Properties predicted by machine learning (not simulated directly).

Calculations on V2(SO4)3 in P-3m1 with ML-r²SCAN+U yield a hole mass of 9 m_e.
Calculations on Sr6Mg2CdTe9 in P-1 with ML-DFT-HSE06 yield an estimated band gap of 2.4 eV.
Calculations on Ir with Al in solid solution (750 K) with ML-DFT-r2SCAN yield a free energy of segregation to grain boundaries of -0.2 eV.
Calculations on the (11-22) surface of ZnGaIO6 in P312 with ML-DFT-r2SCAN yield an ionization energy of 7.5 eV.
With ML-r²SCAN+U, we obtain for Sr2Fe4NiO9 in C2 a mean electron mass of 9 m_e.
With ML-r²SCAN+rVV10, we obtain for bilayer AcGeI (remark: this method failed a lab check) a work of separation of 0.22 J/m².
With ML-r²SCAN+rVV10, we obtain for the (131) surface of PbSn2Br6 in Pccm a surface energy of 0.2 J/m2.
With ML-r²SCAN+rVV10 with HSE06 band edges, we obtain for P63/mmc Hf2S(10-10) on Pnma GeSe(100) (remark: this method failed a lab check) an electron barrier of 0.5 eV.
Calculations on monolayer MoSSe (S side down) on Fe(110) with ML-r²SCAN+rVV10 with HSE06 band edges (remark: this method failed a lab check) yield an electron barrier of 0.6 eV.
With ML-r²SCAN+rVV10 with HSE06 band edges, we obtain for ZrSi2 (001)/OsAl2 (101) (remark: this method failed a lab check) an electron barrier of 0.7 eV.
With ML-r²SCAN+rVV10, we obtain for Sn3O2 in P2/m a bulk modulus of 40 GPa.
With ML-r²SCAN+rVV10 with HSE06 band edges, we obtain for Zn vacancy in Zn2SbAs in Cc (remark: further charges may be stable) a transition level above valence band (+1/0) of 0.0 eV.
With ML-r²SCAN+U, we obtain for Ca2FeTaO6 in R3 (remark: without LO-TO splitting) a top optical phonon of 818 cm-1.
Calculations on a-Si0.5B0.34Ti0.16O1.83 with ML-r²SCAN+rVV10 (remark: a learned potential made the glass) yield a formation energy of -2.9 eV/atom.
With ML-DFT-HSE06, we obtain for the (100) surface of PtSe in P42/mmc (from the bulk band edges) an ionization energy of 6.1 eV.
With ML-DFT-r2SCAN, we obtain for Co15B16As in Cm a shear modulus of 130 GPa.